Estimates, from a fitted model

# ML-estimated bulk modulus [gigapascals]; ML-estimated formation energy [eV atom⁻¹]; ML-estimated mean atomic volume [Å³/atom]
In5Zr6Ge | 102 -0.56 21
Ru4SnC4 | 240 0.19 11.6
FeCl3O9 | 22.8 -0.30 14.6
CeGe2Mo2 | 123 -0.50 18.7
ZnNi2C | 173 -0.08 10.3
HgGe2 | 49.5 0.10 22
AlMnNi | 103 -0.40 13.3
Y6N5 | 149 -1.78 15.7
Zn0.51Be0.49Te | 56 -0.51 25
GaTbOSe2 | 72 -2.03 21
Zr4.9Ta0.1Si3 | 130 -0.92 18.9
Ni2FeF6 | 107 -2.37 11.5
Cu2Ge | 122 -0.03 13.3
Mn3Sc2Si3O12 | 154 -3.08 10.9
PdNaO2 | 98 -1.13 11.4
Mo2Sc2B3 | 199 -0.66 12.5
Ba0.7Ca0.3 | 10.9 -0.04 57
MgGeAs2 | 63 -0.34 24
Fe5Eu2Sb3As4 | 59 -0.49 19.5
TbNiO3 | 183 -2.52 10.6
Sr0.6Ca1.4ZrO4 | 125 -3.55 13.9
Fe2CuSe3 | 38.3 -0.36 21
Pr6As2Se9S3 | 60 -1.71 25
BiH4Bi3 | 29.5 0.15 19.4